Estimates, from a fitted model

Columns: ML-estimated thermal conductivity [W/(m K)]; ML-estimated Young's modulus [GPa]; ML-estimated compression modulus [gigapascals]; ML-estimated atomic volume [Å³]
CGe 536 368 198 11.92
AgH 3.47 52 55 11.25
Sc2IBrO2 3.32 60 38.3 21.7
SiH3O2F4 1.87 33.5 20.2 10.28
Ti3Na3K4Sb2F25 1.01 39.8 30.3 15.15
HfTeSe 2.97 53 34.7 27.2
Pr0.2Nd0.8GaO3 3.39 205 177 11.99
BeAl1.99Ta0.01O4 33.2 400 245 8.10
tetragonal BBiCoSe (P4/nmm, #129) 7.1 87 75 17.45
GdSi2Ru3 14.8 232 178 15.63
Ag2GeIn2Te6 0.64 36.8 29.1 31.3
Ga6TiMg3Br4Cl24 0.99 16.9 11.4 28.3
K0.98Na0.02F 4.83 41.1 31.5 19.10
K2Mn2Os3O9 3.44 131 126 13.18
Bi2Na4O5 1.72 59 38.2 15.60
HoSr3B3O9 1.60 106 80 12.86